Machine-learning estimates, not calculations

[ML-predicted HSE06] InGaZnO4 (IGZO) (space group P2/m, no. 10), Be_In–N_O complex, ordered alloy (remark: shallow levels aren't counted): (+3/−1) thermodynamic transition level above the valence band edge = 1.71 eV
[ML-HSE06] bixbyite In2O3 (space group Ia-3), Ca on In's site next to interstitial Cu (remark: shallow levels aren't counted): (+2/+1) thermodynamic transition level above the valence band edge = 0.63 eV